Surrogate-model predictions

When Fm-3m ScS(100) on Pm-3m TiRe(111) is calculated with ML-predicted r2SCAN+rVV10, the work of separation is 2.84 J/m².
When fcc Cu(111) on an antifluorite Ir2P(111) substrate is calculated with ML-predicted r2SCAN+rVV10, the work of separation is 3.23 J/m².
When Pbcn Mo2C(010) on Im-3m Na(110) is calculated with ML-predicted r2SCAN+rVV10, the work of separation is 1.74 J/m².
We ran ML-predicted r2SCAN+rVV10 on cubic KCl(110) on an orthorhombic RbO(011) substrate and found that its work of separation is 0.27 J/m².
When orthorhombic antiperovskite Ca3AsN(100) on a cubic CeO2(110) substrate is calculated with ML-predicted r2SCAN+rVV10, the work of separation is 2.01 J/m².
When hexagonal Cd(10-11) on a rhombohedral CuGaO2(01-12) substrate is calculated with ML-predicted r2SCAN+rVV10 (remark: this method failed a lab check: work of separation), the work of separation is 0.82 J/m².
We ran ML-predicted r2SCAN+rVV10 on B2 ErMg(111) on a cubic TiW(111) [bcc (111)] substrate and found that its work of separation is 3.62 J/m².
When rock-salt MgO(100) on a tetragonal SrS2(001) substrate is calculated with ML-predicted r2SCAN+rVV10, the work of separation is 0.32 J/m².
When rhombohedral Ni3Se2(10-11) on a tetragonal Y2BiO2(001) substrate is calculated with ML-predicted r2SCAN+rVV10, the work of separation is 2.29 J/m².
When tetragonal InGaSb2(100) [zincblende (110)] on a cubic LaP(100) substrate is calculated with ML-predicted r2SCAN+rVV10, the work of separation is 0.86 J/m².
We ran ML-predicted r2SCAN+rVV10 on P-6m2 NbN(10-10) on I4/mcm BaTe2(100) (remark: this method failed a lab check: work of separation) and found that its work of separation is 0.64 J/m².
When β-Ba2TiO4(001) on a β-FeSi2(110) substrate is calculated with ML-predicted r2SCAN+rVV10, the work of separation is 1.33 J/m².